## CdNi6S4 in Cmcm
ML-HSE06 hybrid DFT results
predicted bandgap energy: 0.00 eV

## RbBr in Fm-3m
ML-HSE06 hybrid DFT results
predicted bandgap energy: 5.52 eV